A fitted model's guesses (not first-principles results):

Formula & Method & Remark & n-type Schottky barrier [eV] \\
\hline
WP$_{2}$ on AlGaN$_{2}$ (10$\bar{1}$0) & ML-r2SCAN with HSE06 band edges & this method failed a lab check & 1.31 \\
HfGe on GaN (10$\bar{1}$0) & ML-r2SCAN with HSE06 band edges & this method failed a lab check & 0.64 \\
CuAl$_{2}$ on GaAs (110) & ML-r2SCAN with HSE06 band edges & this method failed a lab check & 0.63 \\
ScGa2 on 6H-SiC(0001) & ML-r2SCAN with HSE06 band edges & this method failed a lab check & 0.96 \\
TaNi2 on GaN(10-10) & ML-r2SCAN with HSE06 band edges & this method failed a lab check & 0.85 \\
Sc$_{5}$Si$_{3}$ on c-BN (110) & ML-r2SCAN with HSE06 band edges & this method failed a lab check & 2.92 \\
Nb3Pt on Ge(001) & ML-r2SCAN with HSE06 band edges & this method failed a lab check & 0.51 \\
IrSn$_{2}$ on diamond (111) & ML-r2SCAN with HSE06 band edges & this method failed a lab check & 4.24 \\
W$_{5}$Si$_{3}$ on Si (110) & ML-r2SCAN with HSE06 band edges & this method failed a lab check & 0.54 \\
Ru$_{2}$B$_{3}$ on ZnS (110) & ML-r2SCAN with HSE06 band edges & this method failed a lab check & 1.32 \\
La4Rh3 on β-Ga2O3(100) & ML-r2SCAN with HSE06 band edges & this method failed a lab check & 0.08 \\
NiP on AlN (0001) & ML-r2SCAN with HSE06 band edges & this method failed a lab check & 2.43 \\
YSi on Ge(111) & ML-r2SCAN with HSE06 band edges & this method failed a lab check & 0.47 \\
NiP on Ge(110) & ML-r2SCAN with HSE06 band edges & this method failed a lab check & 0.56 \\
NiAl on AlN (0001) & ML-r2SCAN with HSE06 band edges & this method failed a lab check & 2.72 \\
Rh$_{2}$Ge on β-Ga$_{2}$O$_{3}$ (001) & ML-r2SCAN with HSE06 band edges & this method failed a lab check & 1.05 \\